These calculated values have been blurred a little, so none is exact.

The predicted E_b for neutral pair from neutral constituents (positive means attraction) for the vacancy-magnesium pair (V_P–Mg_In) in zinc blende indium phosphide, using approximate hybrid DFT (HSE06), is 1.59 eV.
The approximate r2SCAN with HSE06 band edges φ_Bp for Sc3RuC4 on In2AsP(110) (remark: this method failed its lab check) is about 0.65 eV.
Estimated E_mig for 3D diffusion for Clᵢ diffusion in diamond-cubic carbon (1+ charge state) (approximate DFT (r2SCAN)): about 1.02 eV.
Approximate DFT (r2SCAN) puts the ΔG_seg at grain boundaries for the Ru host with F solute at T = 650 K at about -1.73 eV.
Going by approximate r2SCAN+rVV10 with HSE06 band edges, the conduction band offset ΔE_c (positive if lower in Pr₂O₂S) for the tetragonal LaCuOSe(101)/trigonal Pr₂O₂S(01-11) interface (remark: 4f levels left out) should be 0.22 eV.
If you need the E_b for Al_Ge⁻ + Al_Ge⁻ ⇌ (Al_Ge-Al_Ge)²⁻ (positive means attraction) for the aluminum-aluminum pair (Al_Ge–Al_Ge) in alpha-quartz germanium dioxide (P3₁21, trigonal), approximate PBE0 gives -1.3 eV.
